Machine-learning estimates, not calculations

baddeleyite-type hafnium oxide, Lu$_\text{Hf}$–Sn$_\text{Hf}$ complex | ML-predicted HSE06 hybrid DFT (remark: shallow levels aren't counted) | transition level above valence band (+1/0) 0.24 eV